Predictions of a model fitted to DFT for materials that may not exist (not simulated directly).

| Compound | Symmetry | System | Functional | Remark | Result |
|---|---|---|---|---|---|
| amorphous Si-B-O-N (cation ratio Si:B = 63:37, N/(N+O) = 0.33) | - | - | ML-r2SCAN+rVV10 | a learned potential made the glass | mass density 2.28 g/cm^3 |
| Y2BiN | P4/nmm | - | ML-r2SCAN | - | elastic shear modulus 34.6 GPa |
| GaGeO3 | P-31m, no. 162 | - | ML-r2SCAN | - | bulk modulus B_0 140 GPa |
| P63/mmc InSe(0001) on Fd-3m LaNi2(100) | - | - | ML-r2SCAN+rVV10 | this method failed a lab check | ideal work of separation 1.72 J m-2 |
| IrNi4Ru3 | P4/mmm | - | ML-r2SCAN | - | Drude plasma frequency 5.37 eV |
| Hf(0001)/Sb2Te3 monolayer | - | - | ML-r2SCAN+rVV10 with HSE06 band edges | this method failed a lab check | n-type barrier height -0.17 eV |
| CuNb2O6 | P42/mnm | (110) surface, from the bulk band edges | ML-HSE06 | - | ionisation energy 8.11 eV |
| amorphous B0.24C0.76:H (25 at.% H, ρ = 1.324 g/cm³) | - | - | ML-r2SCAN+rVV10 | a learned potential made the glass | formation energy per atom (E_form) 0.24 eV atom⁻¹ |
| GaAs0.6875P0.3125/AlAs0.5P0.5 on GaAs(001) | - | - | ML-HSE06 with spin–orbit coupling | this method failed a lab check | valence band discontinuity ΔE_v (positive if higher in GaAs0.6875P0.3125) 0.66 eV |
| alpha-Bi2B8O15 | - | - | ML-HSE06 | - | estimated band gap 5.78 eV |
| amorphous Al-Y-Si-O-N (cation ratio Al:Y:Si = 69:17:14, N/(N+O) = 0.5) | - | - | ML-r2SCAN with HSE06's shift | a learned potential made the glass; this method failed a lab check | estimated optical band gap (Tauc) 4.37 eV |
| Ru2AgB2 | I4/mmm, no. 139 | (1 1 2) surface plane | ML-r2SCAN | - | *NH3 adsorption energy ΔE from r2SCAN -1.21 eV |
| BaCa2S3 | Cmc2_1, no. 36 | (0 1 0) surface plane | ML-r2SCAN+rVV10 | - | surface energy 0.62 J m-2 |
| C3F3LiMgO6 | P2_13, no. 198 | - | ML-r2SCAN+U+rVV10 and HSE06 | - | static ε_r 4.07 |
| Pd3Cu2Zn | P4_2/mmc, no. 131 | - | ML-r2SCAN | - | estimated band gap 0.00 eV |
| VZrTe4 | P2/m, no. 10 | - | ML-r2SCAN+D4 | - | bulk modulus B_0 27.2 GPa |